formula; functional; remark; effective work function [eV]
SrV on top of a-HfSiO4; ML-r²SCAN; "a learned potential made the glass; this method failed a lab check"; 3.6
crystalline RuW on amorphous Al2O3 with 7 O/nm² between them; ML-r²SCAN; "a learned potential made the glass; this method failed a lab check"; 5.3